Task: estimate the ML-HSE06 result for Cl replacing O in cubic Zn$_{2}$Ti$_{3}$O$_{8}$ (No. 212) (remark: further charges may be stable).
Answer: transition level above valence band (+1/0) 3.94 eV